Estimated by a model fitted to DFT

{"compound": "SrO₂(001) [I4/mmm] on CaGeN₂(001) [I4̄2d]", "method": "estimated r2SCAN+rVV10", "work of separation [J/m²]": 0.74}
{"compound": "NaMgF₃(010) [Pnma] on Si₃Ge(110) [P4̄m2] [diamond structure (100)]", "method": "estimated r2SCAN+rVV10", "work of separation [J/m²]": 0.66}